Rough figures, taken from calculations and perturbed at random.

Result for a Mg_Cu-Zn_Cu pair in cuprous oxide (Cu2O) (Pn-3m, no. 224) (remark: the host may rearrange around Mg_Cu–Zn_Cu(+1)), approximate HSE06 hybrid DFT level, ε(2+/+) − Ev: 0.89 eV.
Going by approximate HSE06 hybrid DFT, the ε(5+/2+) − Ev for a N_O-Si_Ga pair in beta-gallium oxide (remark: N_O–Si_Ga(+5) is lower with its parts further apart; N_O–Si_Ga(+5) has rearranged away from the named sites; the host may rearrange around N_O–Si_Ga(+5); N_O–Si_Ga(+5) may not be converged) should be 0.41 eV.
The approximate HSE06 hybrid DFT ε(2+/+) − Ev for a Mg_Al-N_O pair in alpha-alumina is 1.41 eV.
Result for a vacancy of N next to a vacancy of Si in Si2N2O (Cmc21) (remark: v_N–v_Si can rearrange into a lower defect), approximate r2SCAN meta-GGA level, ε(2+/+) − Ev: about 0.09 eV.
For the ε(-/2-) − Ev of C on O's site next to Sr on Hf's site in monoclinic HfO2 (P21/c), approximate PBE0 yields about 4.08 eV.
